ML estimates for possibly hypothetical materials (not calculations).

We ran ML-r²SCAN with HSE06 band edges on a nitrogen atom occupying an oxygen lattice site (NO) in orthorhombic BeKO4P (Pna2_1) (growth conditions giving the lowest defect formation energy) (remark: further charges may be stable) and found that its formation energy ΔE_f with the Fermi level at the center of the bandgap is 1.89 eV.